Calculated results with some random noise added

approximate HSE predicts that the complex formed by a nitrogen-on-oxygen substitution and a calcium-on-hafnium substitution in baddeleyite-type HfO2 has an association energy for (Ca_{Hf}-N_{O})^0 from Ca_{Hf}^2- + N_{O}^2+ (> 0 is attractive) of 1.67 eV. approximate HSE predicts that the complex formed by hydrogen at an interstitial site and a tantalum-on-zirconium substitution in m-ZrO2 has an association energy for (Ta_{Zr}-H_{i})^2+ from Ta_{Zr}^+ + H_{i}^+ (> 0 is attractive) of 0.16 eV. approximate HSE gives the complex formed by a nitrogen-on-oxygen substitution and an aluminum-on-silicon substitution in alpha-quartz SiO2 an association energy for (Al_{Si}-N_{O})^0 from Al_{Si}^0 + N_{O}^0 (> 0 is attractive) of 1.66 eV. approximate HSE predicts that the complex formed by an iron-on-gallium substitution and a carbon-on-oxygen substitution in β-Ga2O3 has an association energy for (C_{O}-Fe_{Ga})^+ from C_{O}^+ + Fe_{Ga}^0 (> 0 is attractive) of 1.04 eV. approximate HSE gives the complex formed by an oxygen-on-carbon substitution and a magnesium-on-silicon substitution in 4H-SiC an association energy for neutral defects (> 0 is attractive) of 6.05 eV.